Estimates for ideal, clean interfaces

Sn(100) deposited on Al-terminated 312 MAX-structured Ti3AlC2(0001) by ML-r²SCAN+rVV10 (remark: this method has passed no lab check, and failed one on pairs that react) -> work of separation 1.53 J/m²
orthorhombic Pd3S(001) grown on cubic ThN(100) by ML-r²SCAN+rVV10 -> work of separation 3.14 J/m²
P63/mmc C(0001) on P-3m1 CaO2H2(0001) by ML-r²SCAN+rVV10 (remark: this method failed a lab check: work of separation) -> work of separation 0.3 J/m²
cubic CoSi2(110) grown on chalcopyrite CaGeN2(001) by ML-r²SCAN+rVV10 (remark: this method failed a lab check: work of separation) -> work of separation 2.51 J/m²
MgCu2-type ScNi2(100) grown on bct In(101) by ML-r²SCAN+rVV10 -> work of separation 2.66 J/m²
Fm-3m TiC(100) on P63mc KSnAs(10-10) by ML-r²SCAN+rVV10 (remark: this method failed a lab check: work of separation) -> work of separation 0.79 J/m²
cubic Cu3Au(111) grown on trigonal MgBe2N2(0001) by ML-r²SCAN+rVV10 (remark: this method failed a lab check: work of separation) -> work of separation 0.98 J/m²
monoclinic ZrO2(111) grown on hexagonal KSnAs(10-10) by ML-r²SCAN+rVV10 -> work of separation 0.65 J/m²
orthorhombic ZrGeTe4(010) grown on tetragonal CdSnP2(110) by ML-r²SCAN+rVV10 -> work of separation 0.3 J/m²
fcc Cu(110) grown on monoclinic YNbO4(010) by ML-r²SCAN+rVV10 (remark: this method failed a lab check: work of separation) -> work of separation 0.95 J/m²
tetragonal CuAlSe2(101) grown on rhombohedral SrCN2(11-20) by ML-r²SCAN+rVV10 -> work of separation 1.48 J/m²
D03 Fe3Si(110) grown on tetragonal SrHCl(001) by ML-r²SCAN+rVV10 (remark: this method failed a lab check: work of separation) -> work of separation 0.43 J/m²